Neither calculated nor measured, every value below is a machine-learned model's estimate of what the named method would find. Some random noise has been added.

For the binding energy (positive if they attract) (between neutral defects) of an Ag substitutional paired with a Sn substitutional in Si-I, ML-estimated HSE06 yields about 0.24 eV.
The ML-estimated r2SCAN number for the impurity-modified work of separation of TiN(001) deposited over 1.1e15 N atoms per square centimetre on Zr-ended SrZrO3(010) (remark: not checked against measurements) is about 0.0 J/m².
Within the ML-estimated HSE06 approximation, the pairing energy for neutral pair from neutral constituents (energy cost of separating the pair) for a vacancy of Ge next to Ca on Ge's site in alpha-quartz GeO2 (P3121) takes the value 3.9 eV.
Checked the ML-estimated HSE06 binding energy (positive if they attract) (between neutral defects) for a S–Au defect pair (S(C)–Au(i)) in cubic diamond (C) and got about 0.8 eV.
With exchange and correlation described by ML-estimated r2SCAN+rVV10, the relaxed separation work for the interface between Mg(0001) and TiB(101) containing H at a coverage of 2/3 ML (remark: this method has passed no lab check, and failed one on pairs that react) is 1.5 J/m².
At the ML-estimated r2SCAN level, the segregation energy per atom (most stable interface position minus a position inside the semiconductor) for the Er5Si3/Si(100) heterointerface hosting a single vanadium interstitial (remark: an idealized interface) is -1.7 eV.
Q: What is the ML-estimated HSE06 Eb (neutral pair from neutral constituents, positive means attraction) for the boron-chlorine pair (B_i–Cl_i) in cubic gallium arsenide? A: 1.8 eV.
For the interface segregation energy (referenced to the dopant inside the semiconductor, negative if the best interface site attracts it) of a single Pt interstitial at the plane of contact between YGa6 and Ge(100) (remark: an idealized interface), ML-estimated r2SCAN yields about -2.14 eV.
Result for the (Se$_\text{O}$ + Mo$_\text{i}$) complex in alpha-Al$_{2}$O$_{3}$, ML-estimated HSE06 level, binding energy (positive if they attract) (between neutral defects): 0.0 eV.
For a system consisting of a defect pair of a Te-for-O substitution and the S interstitial (Te_O–Sᵢ) in antiferrodistortive O₃SrTi, the ML-estimated HSE06 binding energy (positive if they attract) (between neutral defects) is 0.60 eV.
At the ML-estimated HSE06 level, the binding energy (neutral defects, isolated defects minus complex) for a defect pair of a substitutional C impurity at the O site and Co in an interstitial position in sinoite (Si₂N₂O) is 4.8 eV.
The ML-estimated r2SCAN+rVV10 work of separation (relaxed, with the impurity staying on whichever surface gives the lower energy) for an overlayer of Pt(001) on GaPO4(01-12) with 6.0 atoms/nm² of N at the buried interface (remark: this method failed a lab check: a work of adhesion's change between two substrates) is 0.2 J/m².
For the complex formed by antimony replacing arsenic and molybdenum in an interstitial position (Sb_As–Mo_i) in CuAu-type In0.5Ga0.5As (alloy in an ordered configuration), the pair binding energy for neutral defects (positive if bound) expected from ML-estimated HSE06 is 0.0 eV.
